formula; space group; theory; remark; result
Sc3AgAu2; P-3m1; ML-r2SCAN meta-GGA; -; shear modulus μ 37.3 GPa
monoclinic IrGaPt2(100); P2_1/m; ML-r2SCAN meta-GGA; -; surface energy σ 1.66 J/m²
Y0.42Si0.41Ta0.17O1.875 glass; -; ML-r2SCAN meta-GGA; a learned potential made the glass; energy of formation -3.30 eV atom⁻¹
interface between Cu(001) and K-terminated KMgF3(001) (cubic perovskite structure); -; ML-r²SCAN+rVV10; this method failed a lab check; separation work 0.29 J/m²